A fitted model's guesses for possibly hypothetical materials

With ML-r2SCAN, we obtain for ScTa8AlSb2 in #63 a reflectance at a wavelength of 650 nm of 54 %.
Calculations on Sc2In3Si2 in #12 with ML-r2SCAN yield an Im ε_inter at ħω = 1.25 eV of 38.
Calculations on Pb2TcF8 in #12 with ML-r2SCAN yield an effective electron mass in the c direction of 13 m_e.
Calculations on K3Rb2Ca4Br13 in #2 with ML-r2SCAN+rVV10 yield a single-crystal elastic constant C44 of 9 GPa.